Approximate values from a learned model (not calculations):

[ML-r²SCAN+rVV10 with HSE06 band edges] orthorhombic YGe3 (010) contact on rhombohedral MnTiO3 (01-12) (remark: this method failed a lab check): Schottky barrier to the conduction band = 0.75 eV
[ML-r²SCAN+rVV10 with HSE06 band edges] cubic SrTl (111) contact on rock-salt CdO (100) (remark: this method failed a lab check): Schottky barrier to the conduction band = -0.97 eV
[ML-r²SCAN+rVV10 with HSE06 band edges] Fm-3m Au(111) on Pbam Pb3O4(100) (remark: this method failed a lab check): Schottky barrier to the conduction band = 0.15 eV
[ML-r²SCAN+rVV10 with HSE06 band edges] hexagonal NiSb (0001) contact on cubic SrO (100) (remark: this method failed a lab check): Schottky barrier to the conduction band = 1.47 eV
[ML-r²SCAN+rVV10 with HSE06 band edges] Fm-3m PaN(100) on Fd-3m MgAl2O4(110) (remark: this method failed a lab check): Schottky barrier to the conduction band = 2.26 eV
[ML-r²SCAN+rVV10 with HSE06 band edges] C2/c Cu6Sn5(100) on P21/c BiTaO4(001), fit 2 (remark: this method failed a lab check): Schottky barrier to the conduction band = 0.74 eV
[ML-r²SCAN+rVV10 with HSE06 band edges] cubic YMg (110) contact on cubic MgAl2O4 (110) (remark: this method failed a lab check): Schottky barrier to the conduction band = 2.47 eV
[ML-r²SCAN+rVV10 with HSE06 band edges] δ-Ni2Si (001) contact on hexagonal AlN (0001)B, lattice match 2 (remark: this method failed a lab check): Schottky barrier to the conduction band = 2.59 eV
[ML-r²SCAN+rVV10 with HSE06 band edges] monoclinic Nb2Se3 (10-1) contact on β-TeO3 (01-12), lattice match 2 (remark: this method failed a lab check): Schottky barrier to the conduction band = 0.05 eV
[ML-r²SCAN+rVV10 with HSE06 band edges] hexagonal TiSe (10-10) contact on orthorhombic Si2N2O (010) (remark: this method failed a lab check): Schottky barrier to the conduction band = 3.99 eV
[ML-r²SCAN+rVV10 with HSE06 band edges] Fm-3m VN(100) on I41/amd YPO4(110) (remark: this method failed a lab check): Schottky barrier to the conduction band = 2.88 eV
[ML-r²SCAN+rVV10 with HSE06 band edges] Pm-3m YMg(100) on F-43m BeSe(110) (remark: this method failed a lab check): Schottky barrier to the conduction band = 1.01 eV
[ML-r²SCAN+rVV10 with HSE06 band edges] oP10-CrB4 (100) contact on trigonal SrMg2Sb2 (0001) (remark: this method failed a lab check): Schottky barrier to the conduction band = 0.41 eV
[ML-r²SCAN+rVV10 with HSE06 band edges] hexagonal Ta2AlC (0001) contact on hexagonal ZnO (10-10) (remark: this method failed a lab check): Schottky barrier to the conduction band = -0.09 eV
[ML-r²SCAN+rVV10 with HSE06 band edges] monoclinic TaS3 (10-2) contact on trigonal Se (10-10) (remark: this method failed a lab check): Schottky barrier to the conduction band = 1.05 eV
[ML-r²SCAN+rVV10 with HSE06 band edges] CsCl-type SmRh (110) contact on orthorhombic Cu2CdGeS4 (010) (remark: this method failed a lab check; 4f levels left out): Schottky barrier to the conduction band = 0.51 eV
[ML-r²SCAN+rVV10 with HSE06 band edges] rhombohedral PdCoO2 (0001) contact on rhombohedral RbHoS2 (0001), lattice match 2 (remark: this method failed a lab check; 4f levels left out): Schottky barrier to the conduction band = 2.92 eV
[ML-r²SCAN+rVV10 with HSE06 band edges] hexagonal Re (10-10) contact on cubic Na2Se (111), lattice match 2 (remark: this method failed a lab check): Schottky barrier to the conduction band = 0.24 eV
[ML-r²SCAN+rVV10 with HSE06 band edges] L12 CuAu3 (110) contact on monoclinic Ga2O3 (100) (remark: this method failed a lab check): Schottky barrier to the conduction band = 0.39 eV
[ML-r²SCAN+rVV10 with HSE06 band edges] tetragonal CrO2 (100) contact on hexagonal CuAlO2 (10-10), lattice match 2 (remark: this method failed a lab check): Schottky barrier to the conduction band = 2.70 eV
[ML-r²SCAN+rVV10 with HSE06 band edges] cubic YB6 (111) contact on monoclinic MgWO4 (010) (remark: this method failed a lab check): Schottky barrier to the conduction band = 0.33 eV
[ML-r²SCAN+rVV10 with HSE06 band edges] TaN (10-11) [P-62m] contact on orthorhombic InGaN2 (010) [wurtzite (10-10)] (remark: this method failed a lab check): Schottky barrier to the conduction band = -0.19 eV
[ML-r²SCAN+rVV10 with HSE06 band edges] I4/mcm Mo5Si3(110) on I-42d CuBSe2(103) (remark: this method failed a lab check): Schottky barrier to the conduction band = 1.60 eV
[ML-r²SCAN+rVV10 with HSE06 band edges] cubic MgAg (111) contact on tetragonal AlInP2 (100) [zincblende (110)] (remark: this method failed a lab check): Schottky barrier to the conduction band = 1.09 eV